Rough figures, taken from calculations and perturbed at random

approximate HSE06 run on α-Al2O3 in R-3c, Si on Al's site next to a vacancy of Al (remark: Si_Al–v_Al(+2) can rearrange into a lower defect; the host may rearrange around Si_Al–v_Al(+2); Si_Al–v_Al can rearrange into a lower defect) finished: transition level above valence band (+2/+1) = 1.18 eV
approximate HSE06 run on monoclinic HfO₂ in No. 14, tantalum-aluminum pair (Ta_Hf–Al_Hf) finished: transition level above valence band (-1/-2) = 5.9 eV